Estimates for ideal, clean interfaces

compound & functional & remark & result \\
\hline
SrMg$_{2}$Sb$_{2}$ (0001) deposited on orthorhombic SrZrO$_{3}$ (010) & estimated r2SCAN+rVV10 & - & work per unit area to separate the interface into two free surfaces 1.3 J/m2 \\
TiSi$_{2}$ (001) [Cmcm] deposited on Ni$_{3}$Ge (100) & estimated r2SCAN+rVV10 & - & work per unit area to separate the interface into two free surfaces 5 J/m2 \\
CaNb$_{2}$O$_{4}$ (100) deposited on GaAs (110) & estimated r2SCAN+rVV10 & - & work per unit area to separate the interface into two free surfaces 1 J/m2 \\
AlSb (110) deposited on rhombohedral LaAlO$_{3}$ (11$\bar{2}$0) & estimated r2SCAN+rVV10 & - & work per unit area to separate the interface into two free surfaces 1.3 J/m2 \\
Sn (101) deposited on TiRu (110) & estimated r2SCAN+rVV10 & - & work per unit area to separate the interface into two free surfaces 2.8 J/m2 \\
TmTl (100) deposited on hexagonal MoS$_{2}$ (0001) & estimated r2SCAN+rVV10 & this method failed a lab check: work of separation & work per unit area to separate the interface into two free surfaces 2 J/m2 \\
HfB$_{12}$ (100) deposited on ThN (100) & estimated r2SCAN+rVV10 & - & work per unit area to separate the interface into two free surfaces 3.9 J/m2 \\
NiB (010) deposited on Ba$_{3}$V$_{2}$O$_{8}$ (0001) & estimated r2SCAN+rVV10 & this method failed a lab check: work of separation & work per unit area to separate the interface into two free surfaces 0.4 J/m2 \\
YAg (111) deposited on TaRu (110) & estimated r2SCAN+rVV10 & - & work per unit area to separate the interface into two free surfaces 3.1 J/m2 \\
MoB$_{2}$ (10$\bar{1}$1) deposited on cubic C (100) & estimated r2SCAN+rVV10 & this method failed a lab check: work of separation & work per unit area to separate the interface into two free surfaces 5.6 J/m2 \\
Ag (111) deposited on TlAgTe (001) & estimated r2SCAN+rVV10 & this method failed a lab check: work of separation & work per unit area to separate the interface into two free surfaces 1.1 J/m2 \\
Fm-3m Li3Sb(111) on Fm-3m K2Pt(111) & estimated r2SCAN+rVV10 & - & work per unit area to separate the interface into two free surfaces 0.6 J/m2 \\
AlInAs$_{2}$ (001) [zincblende (100)] deposited on MgO (100) & estimated r2SCAN+rVV10 & - & work per unit area to separate the interface into two free surfaces 0.7 J/m2 \\
Imm2 Cu2SnTe3(010) on I-42d ZnSnSb2(110) & estimated r2SCAN+rVV10 & this method failed a lab check: work of separation & work per unit area to separate the interface into two free surfaces 1 J/m2 \\
GeAsSe (001) deposited on YN (100) & estimated r2SCAN+rVV10 & - & work per unit area to separate the interface into two free surfaces 0.6 J/m2 \\
Nb$_{3}$Te (111) deposited on WB (001) & estimated r2SCAN+rVV10 & - & work per unit area to separate the interface into two free surfaces 3.8 J/m2 \\
FePt (101) deposited on hexagonal GaN (10$\bar{1}$0) & estimated r2SCAN+rVV10 & this method failed a lab check: work of separation & work per unit area to separate the interface into two free surfaces 1.9 J/m2 \\
PtSn$_{2}$ (110) deposited on HfSe$_{2}$ (0001) & estimated r2SCAN+rVV10 & this method failed a lab check: work of separation & work per unit area to separate the interface into two free surfaces 0.4 J/m2 \\
LaBr$_{3}$ (10$\bar{1}$0) deposited on BaSiF$_{6}$ (11$\bar{2}$0) & estimated r2SCAN+rVV10 & - & work per unit area to separate the interface into two free surfaces 0.2 J/m2 \\
Gd$_{2}$BiO$_{2}$ (001) deposited on KI (100) & estimated r2SCAN+rVV10 & this method failed a lab check: work of separation & work per unit area to separate the interface into two free surfaces 0.5 J/m2 \\
CoSi$_{2}$ (110) deposited on Co$_{2}$AlSi$_{2}$ (11$\bar{2}$0) & estimated r2SCAN+rVV10 & - & work per unit area to separate the interface into two free surfaces 4.1 J/m2 \\
P-6m2 WC(10-10) on R-3m Pt2Te3(0001) & estimated r2SCAN+rVV10 & - & work per unit area to separate the interface into two free surfaces 0.9 J/m2 \\
C2/m Nb2Se(100) on Pm-3m TbMg(110) & estimated r2SCAN+rVV10 & - & work per unit area to separate the interface into two free surfaces 2 J/m2 \\
VB (111) deposited on CuAl (11$\bar{2}$) & estimated r2SCAN+rVV10 & - & work per unit area to separate the interface into two free surfaces 3.3 J/m2 \\
PtGe$_{2}$ (110) deposited on Ac (100) & estimated r2SCAN+rVV10 & - & work per unit area to separate the interface into two free surfaces 2.6 J/m2 \\
P63/mmc Ti3Al(0001) on Fm-3m Co2MnAl(110) & estimated r2SCAN+rVV10 & - & work per unit area to separate the interface into two free surfaces 4.5 J/m2 \\
monoclinic BiVO$_{4}$ (010) deposited on CoO (100) & estimated r2SCAN+rVV10 & - & work per unit area to separate the interface into two free surfaces 0.9 J/m2 \\
Ti (10$\bar{1}$1) deposited on Ru$_{2}$Si (100) & estimated r2SCAN+rVV10 & - & work per unit area to separate the interface into two free surfaces 6.1 J/m2 \\
Sc (0001) on top of YAlO$_{3}$ (001) & estimated r2SCAN+rVV10 & this method failed a lab check: a work of adhesion's change between two substrates & reversible work per unit area to separate the interface into two free surfaces 2.5 J/m2 \\
CuMnAs (100) deposited on hexagonal CdS (11$\bar{2}$0) & estimated r2SCAN+rVV10 & this method failed a lab check: work of separation & work per unit area to separate the interface into two free surfaces 1 J/m2 \\
Fm-3m Cu(111) on F-43m YNiSb(110) & estimated r2SCAN+rVV10 & this method failed a lab check: work of separation & work per unit area to separate the interface into two free surfaces 2.3 J/m2 \\
Ba$_{3}$P$_{4}$ (110) deposited on LaP (100) & estimated r2SCAN+rVV10 & - & work per unit area to separate the interface into two free surfaces 0.7 J/m2 \\